Machine-learning estimates, not calculations

crystal	functional	remark	result
NbPd$_{3}$(001)/Cr(100)	ML-predicted r2SCAN+rVV10	-	work of separation per unit area 3.82 J m-2
P21/c Pt5Se4(001) on Fm-3m Ir(110)	ML-predicted r2SCAN+rVV10	-	work of separation per unit area 2.81 J m-2
P63/mmc Lu(10-11) on I41/a CaMoO4(101)	ML-predicted r2SCAN+rVV10	this method failed a lab check: work of separation	work of separation per unit area 2.64 J m-2
Al(111)/Bi$_{2}$O$_{2}$Te(112)	ML-predicted r2SCAN+rVV10	this method failed a lab check: work of separation	work of separation per unit area 0.86 J m-2
Ta(100)/BaMg$_{2}$As$_{2}$(0001)	ML-predicted r2SCAN+rVV10	this method failed a lab check: work of separation	work of separation per unit area 1.89 J m-2
Nb$_{3}$Te(111)/Zr$_{2}$Se(010)	ML-predicted r2SCAN+rVV10	-	work of separation per unit area 2.93 J m-2
KO(010)/Cu$_{2}$MgSiS$_{4}$(110)	ML-predicted r2SCAN+rVV10	-	work of separation per unit area 0.54 J m-2
Mo$_{2}$GaC(0001)/LaOBr(001)	ML-predicted r2SCAN+rVV10	this method failed a lab check: work of separation	work of separation per unit area 0.75 J m-2
P-3m1 Ni2In3(10-10) on P4/mbm Ta3B2(111)	ML-predicted r2SCAN+rVV10	-	work of separation per unit area 4.08 J m-2
Cd(10$\bar{1}$1)/KSmS$_{2}$(10$\bar{1}$4)	ML-predicted r2SCAN+rVV10	this method failed a lab check: work of separation	work of separation per unit area 0.65 J m-2
Cmcm CsCuO(010) on P4/mbm RbAlF4(100)	ML-predicted r2SCAN+rVV10	-	work of separation per unit area 0.62 J m-2
CoPt(001)/MgTe$_{2}$(100)	ML-predicted r2SCAN+rVV10	this method failed a lab check: work of separation	work of separation per unit area 2.18 J m-2
TaN(10$\bar{1}$0) [P$\bar{6}$m2]/tetragonal PbTiO$_{3}$(210)	ML-predicted r2SCAN+rVV10	this method failed a lab check: work of separation	work of separation per unit area 1.4 J m-2
hexagonal CdSe(0001)A/MgB$_{4}$(100)	ML-predicted r2SCAN+rVV10	-	work of separation per unit area 0.73 J m-2
Fd-3m ScNi2(110) on I4/m Ti5Se4(100)	ML-predicted r2SCAN+rVV10	-	work of separation per unit area 1.89 J m-2
P4/mbm Nb3Si2(100) on I4/m Ta4N5(001)	ML-predicted r2SCAN+rVV10	-	work of separation per unit area 3.35 J m-2
CuAl$_{2}$(101)/Ir(100)	ML-predicted r2SCAN+rVV10	-	work of separation per unit area 5.25 J m-2
Na$_{2}$Se(110)/MgTe$_{2}$(110)	ML-predicted r2SCAN+rVV10	-	work of separation per unit area 0.89 J m-2
LaRu$_{2}$(111)/Mo$_{2}$GaC(0001)	ML-predicted r2SCAN+rVV10	-	work of separation per unit area 3.44 J m-2
Zr$_{3}$Al$_{3}$C$_{5}$(0001)/LaNi$_{2}$(111)	ML-predicted r2SCAN+rVV10	-	work of separation per unit area 2.34 J m-2
Sc$_{3}$InN(100)/HfTe$_{3}$(001)	ML-predicted r2SCAN+rVV10	-	work of separation per unit area 1.81 J m-2
SrO-terminated SrTiO$_{3}$(001) (cubic perovskite type) with a Pd(001) overlayer	ML-predicted r2SCAN+rVV10	this method failed a lab check: a work of adhesion's change between two substrates	interface separation energy 1.18 J m-2
PrScO$_{3}$(100)/SrTiO$_{3}$(110)	ML-predicted r2SCAN+rVV10	-	work of separation per unit area 2.81 J m-2
Cd(10$\bar{1}$0)/Ni$_{3}$N(11$\bar{2}$1)	ML-predicted r2SCAN+rVV10	-	work of separation per unit area 2.53 J m-2